Q: What does ML-r2SCAN+rVV10 give for a-(La$_2$O$_3$)$_{0.6}$(ZrO$_2$)$_{0.304}$(HfO$_2$)$_{0.096}$ (remark: a learned potential made the glass)?
A: The density is 6.3 g/cm³.

Q: What does ML-r²SCAN give for a-SiO$_2$/a-HfO$_2$ (oxide layer: 75% In + 25% Ga) (remark: a learned potential made the glass; this method failed a lab check; the HfO2 is largely crystalline)?
A: The threshold shift is -0.11 V.

Q: What does ML-r2SCAN+rVV10 with HSE06 band edges give for the AlP(110)/Ca$_4$Sb$_2$O(001) interface?
A: The valence offset (film less substrate) is -1.3 eV.

Q: What does ML-r²SCAN give for Sc2AgAlS5 (space group I-4)?
A: The formation energy is -1.5 eV per atom.